Machine-learning estimates, not calculations

ML-predicted r2SCAN+rVV10 run on BeTe(111)B with a WS₂(0001) overlayer finished: interface separation energy = 0.2 J m⁻²
ML-predicted r2SCAN+rVV10 run on Ba₂ZrS₄(110) with a Li(110) overlayer (remark: this method failed a lab check: work of separation) finished: interface separation energy = 1.1 J m⁻²
ML-predicted r2SCAN+rVV10 run on InSb(111)A with an ilmenite-type CaSnO₃(0001) overlayer finished: interface separation energy = 0.8 J m⁻²
ML-predicted r2SCAN+rVV10 run on CdBr₂(0001) [4H polytype] with a LaSF(001) overlayer finished: interface separation energy = 0.2 J m⁻²
ML-predicted r2SCAN+rVV10 run on RuAl(110) with a LaB₆(111) overlayer finished: interface separation energy = 2.8 J m⁻²
ML-predicted r2SCAN+rVV10 run on CaMg₂Bi₂(0001) with a LaCd(111) overlayer (remark: this method failed a lab check: work of separation) finished: interface separation energy = 1.4 J m⁻²
ML-predicted r2SCAN+rVV10 run on I-42d AgGaS2(101) on Fm-3m ThO2(110) finished: interface separation energy = 0.9 J m⁻²
ML-predicted r2SCAN+rVV10 run on Y₂Ti₂O₇(110) with a SmRh(110) overlayer (remark: this method failed a lab check: work of separation) finished: interface separation energy = 1.7 J m⁻²
ML-predicted r2SCAN+rVV10 run on Ba₂ZnSb₂(010) with a Nb₂B₃(010) overlayer (remark: this method failed a lab check: work of separation) finished: interface separation energy = 1.4 J m⁻²
ML-predicted r2SCAN+rVV10 run on Tl(0001) on a Pt-ended PtCoO₂(0001) substrate (remark: this method has passed no lab check, and failed one on pairs that react) finished: work of interfacial separation per unit area = 3.2 J m⁻²
ML-predicted r2SCAN+rVV10 run on P-31m Li2ZrF6(10-10) on R-3c Fe2O3(10-11) finished: interface separation energy = 1 J m⁻²
ML-predicted r2SCAN+rVV10 run on TiRu(100) with an Au(100) overlayer finished: interface separation energy = 4.1 J m⁻²
ML-predicted r2SCAN+rVV10 run on MnPt(001) with a Pd(110) overlayer finished: interface separation energy = 4.4 J m⁻²
ML-predicted r2SCAN+rVV10 run on Ccce AuSn4(001) on I4/mcm Co2B(101) finished: interface separation energy = 2.7 J m⁻²
ML-predicted r2SCAN+rVV10 run on hexagonal BN(0001) with a Ca₂AsI(0001) overlayer finished: interface separation energy = 0.2 J m⁻²
ML-predicted r2SCAN+rVV10 run on TiN(100) with a CoGe₂(111) overlayer finished: interface separation energy = 1.2 J m⁻²
ML-predicted r2SCAN+rVV10 run on Fm-3m Au(100) on R-3m Ca2AsI(10-14) (remark: this method failed a lab check: work of separation) finished: interface separation energy = 1.3 J m⁻²
ML-predicted r2SCAN+rVV10 run on ScB₁₂(110) with a Nb₃Au(110) overlayer finished: interface separation energy = 5.7 J m⁻²
ML-predicted r2SCAN+rVV10 run on Pt₂Si(101) with a Ni₂In₃(01-11) overlayer finished: interface separation energy = 2.2 J m⁻²
ML-predicted r2SCAN+rVV10 run on Nb₆C₅(11-1) with a Mo(110) overlayer finished: interface separation energy = 4.1 J m⁻²
ML-predicted r2SCAN+rVV10 run on VTc(111) with a TbMg(110) overlayer finished: interface separation energy = 3.2 J m⁻²
ML-predicted r2SCAN+rVV10 run on KErS₂(0001) with a V(110) overlayer (remark: this method failed a lab check: work of separation) finished: interface separation energy = 0.4 J m⁻²
ML-predicted r2SCAN+rVV10 run on Si₃Ge(110) [diamond structure (100)] with a BaSb₂O₆(10-12) overlayer finished: interface separation energy = 2.8 J m⁻²
ML-predicted r2SCAN+rVV10 run on tetragonal ZrO₂(101) with a MgV₂O₆(001) overlayer finished: interface separation energy = 1.4 J m⁻²
ML-predicted r2SCAN+rVV10 run on RbBr(100) with a Pt₂Si₃(0001) overlayer (remark: this method failed a lab check: work of separation) finished: interface separation energy = 0.5 J m⁻²
ML-predicted r2SCAN+rVV10 run on Nb₅Se₄(100) with a Rh₂P(110) overlayer finished: interface separation energy = 1.2 J m⁻²
ML-predicted r2SCAN+rVV10 run on CaTiSiO₅(100) with a Pt(100) overlayer (remark: this method failed a lab check: work of separation) finished: interface separation energy = 1 J m⁻²
ML-predicted r2SCAN+rVV10 run on BaCO₃(100) with a Mg₄Nb₂O₉(0001) overlayer finished: interface separation energy = 0.9 J m⁻²
ML-predicted r2SCAN+rVV10 run on P4/mbm Mo3B2(100) on Fd-3m ZnRh2O4(100) (remark: this method failed a lab check: work of separation) finished: interface separation energy = 4.9 J m⁻²
ML-predicted r2SCAN+rVV10 run on P63mc Ru7B3(0001) on Fm-3m Pt(111) finished: interface separation energy = 4.6 J m⁻²
ML-predicted r2SCAN+rVV10 run on Fd-3m MgCu2(110) on Pnma PdSi(111) finished: interface separation energy = 2.8 J m⁻²
ML-predicted r2SCAN+rVV10 run on Fm-3m ScAs(100) on Fm-3m HgPo(100) finished: interface separation energy = 0.8 J m⁻²